Neural-network predictions for materials that may not exist

When the (111) surface of LiIn2CoF6 (Fm-3m) is calculated with ML-r²SCAN, the ionization potential is 4.88 eV.
When a monoclinic CO5Tl2(31-2) slab (C2/c) is calculated with ML-r²SCAN, the ionization potential is 6.91 eV.
When a rhombohedral BaCdSe2(10-14) slab (R-3m) is calculated with ML-r²SCAN+rVV10, the ionization potential is 4.66 eV.
When a tetragonal O4SbSc(001) slab (I41/a) is calculated with ML-r²SCAN+rVV10, the ionization potential is 8.02 eV.
When a cubic Fe2MnO4(100) slab (Fd-3m) is calculated with ML-r²SCAN+U, the ionization potential is 5.04 eV.
We ran ML-r²SCAN+rVV10 on the (103) surface of Ba2CS4 (Pnma) and found that its ionization potential is 4.85 eV.
We ran ML-r²SCAN on an orthorhombic CdPSbSi(013) slab (I212121) and found that its ionization potential is 5.06 eV.
We ran ML-r²SCAN on a rhombohedral C2CdO6Sr(10-14) slab (R-3) and found that its ionization potential is 6.13 eV.